# ML estimates for possibly hypothetical materials (not calculations)

ML-r2SCAN+rVV10 gives MoSi2N4 monolayer on a Ga(010) electrode a unrelaxed work of separation of 0.3 J/m².
ML-r2SCAN+rVV10 gives α-In2Se3 monolayer (tetrahedral In down) on a Mg(0001) electrode a unrelaxed work of separation of 1.0 J/m².
ML-r2SCAN+rVV10 gives SnS2 monolayer on a VS2 electrode a unrelaxed work of separation of 0.2 J/m².
ML-r2SCAN+rVV10 gives monolayer PtS2 on PdBi2 a unrelaxed work of separation of 0.4 J/m².